Sb2TeSe3I4 (space group Cm, No. 8) was studied in ML-G0W0 with spin-orbit coupling, where its estimated E_gap equals 1.4 eV.

Pnma CaZrO3(001) on P-3m1 Ge2As2Te5(0001) was studied in ML-r2SCAN+rVV10 (remark: this method failed a lab check), where its ideal work of separation (W_sep) equals 0.4 J/m2.

Within ML-r2SCAN with HSE06 band edges, Si_{B} in C4H24B2MgN4 (space group P2_12_12, No. 18) (remark: further charges may be stable) is found to have a trap level E_t − E_v (+/0) of 4.7 eV.

the (01-18) PdCo4Mn2 surface (space group R-3m, No. 166) was studied in ML-DFT (r2SCAN), where its WF equals 4.4 eV.

Within ML-DFT (r2SCAN), KSi10GeAs4 (space group P4/n, No. 85) is found to have an estimated E_gap of 0.1 eV.

RbCr3O8 (space group P-3) was studied in ML-DFT (r2SCAN), where its electron effective mass equals 7 mₑ.

BaSn2P4O14 (space group C2/c, No. 15) was studied in ML-r2SCAN+U, where its bulk modulus K equals 41 GPa.

Within ML-DFT (r2SCAN), amorphous Si46Ta40Al14 oxide (remark: a learned potential made the glass) is found to have an energy of formation (E_form) of -2.9 eV per atom.

single-layer h-BN in contact with Nb (110) was studied in ML-r2SCAN+rVV10, where its work of separation without relaxation equals 1.0 J/m2.

Within ML-DD-r2SCANH with spin-orbit coupling, potassium neodymium tungstate (space group P-3m1, No. 164) (remark: 4f levels left out) is found to have an estimated E_gap of 8.1 eV.

Within ML-HSE06 + SOC, the Cd0.25Mg0.75S0.0625Se0.9375–In0.25Al0.75As0.8125Sb0.1875 heterointerface, pseudomorphic on InP(001) (remark: this method failed a lab check) is found to have an electron barrier from Cd0.25Mg0.75S0.0625Se0.9375 into In0.25Al0.75As0.8125Sb0.1875 of 0.3 eV.

Within ML-r2SCAN on a learned potential's paths, Y vacancy (V_{Y}) diffusion in UY2Ba3O9 (space group P-3m1, No. 164) (ion charge: 2, path: the easiest) is found to have a migration energy ΔE_m of 2.7 eV.

As_{O} in NaCaSiO4H (space group P2_1, No. 4) was studied in ML-DD-RSH-CAM (remark: further charges may be stable), where its trap level E_t − E_v (0/-) equals 5.1 eV.

amorphous Co62B29Fe9 was studied in ML-DFT (r2SCAN) (remark: a learned potential made the glass; the modulus is about 15% above a fully relaxed glass's), where its elastic modulus (E) equals 202 GPa.

Within ML-r2SCAN+U, MnCd2Tl3Br9 (space group P4_2/mmc, No. 131) is found to have an effective mass (holes) of 1.1 mₑ.

Within ML-r2SCAN+rVV10, ThOI2 (space group R3m, No. 160) (temperature: 300) is found to have an average lattice thermal conductivity κ_L at 300 K without isotope scattering (Boltzmann transport equation, r2SCAN) of 5 W/m·K.

the (101) TaLa2O5 surface (space group I4/m, No. 87) was studied in ML-DFT (r2SCAN), where its specific surface energy equals 0.8 J/m2.

Within ML-r2SCAN+rVV10, Al (111) in contact with anti-CdI2-structured Ta2C (01−11) (remark: this method failed a lab check) is found to have a separation work of 3.0 J/m2.

Within ML-DFT (r2SCAN), amorphous Ge0.67Al0.33O1.83 (remark: a learned potential made the glass) is found to have a dielectric constant κ (static) of 7.0.

ZrMo2 on GaN (10-10) was studied in ML-r2SCAN with HSE06 band edges (remark: this method failed a lab check), where its electron barrier height equals 0.8 eV.

Within ML-r2SCAN+rVV10 with HSE06 band edges, interstitial As in CsNaLiAs (space group P21/m) (remark: further charges may be stable) is found to have a trap level E_t − E_v (0/-) of 0.8 eV.

Within ML-r2SCAN+rVV10 with HSE06 band edges, Ba2HfS4 (001) (I4/mmm) covered by TlErS2 (0001) (R-3m) (remark: 4f levels left out) is found to have a hole barrier from TlErS2 into Ba2HfS4 of 1.2 eV.

TiFr2H2Cl4 (space group I4/mmm, No. 139) was studied in ML-r2SCAN+rVV10, where its formation enthalpy equals -1.7 eV per atom.

Within ML-HSE06 + SOC, the In0.5Ga0.5As0.625Sb0.375–InxGa1−xSb (x = 0.1875) heterointerface, pseudomorphic on InP(001) (remark: this method failed a lab check) is found to have a hole barrier from In0.5Ga0.5As0.625Sb0.375 into In0.1875Ga0.8125Sb of -0.5 eV.

amorphous Fe0.74P0.19Si0.07 was studied in ML-DFT (r2SCAN) (remark: a learned potential made the glass), where its density equals 7.0 g/cm³.

Al0.5Y0.5O1.09N0.27 on a GaN substrate was studied in ML-r2SCAN with hybrid band edges (remark: a learned potential made the glass; this method failed a lab check), where its electron barrier height equals 1.6 eV.

Within ML-r2SCAN+U, Np3AcRb4O12 (space group C2/m, No. 12) is found to have an electron effective mass of 7 mₑ.

Within ML-r2SCAN+rVV10, amorphous Sb69Ge10Te21 (remark: a learned potential made the glass) is found to have a formation energy relative to the pure elements of 0.1 eV per atom.

Interstitial O in Na2AgSiO4 (space group C2/c) was studied in ML-DD-RSH-CAM (remark: further charges may be stable), where its trap level E_t − E_v (+/0) equals 1.5 eV.

RuGe3O8 (space group Immm) was studied in ML-DFT (r2SCAN), where its average linear thermal expansivity at T = 300 K equals 5 ×10⁻⁶ K⁻¹.

A dilute Ru solute in Ni (space group Fm-3m) was studied in ML-DFT (r2SCAN), where its impurity solution energy relative to its pure element equals 0.5 eV.

CrBa2O3F (space group P4/nmm, No. 129) was studied in ML-hybrid DFT (HSE06), where its electronic dielectric constant equals 3.8.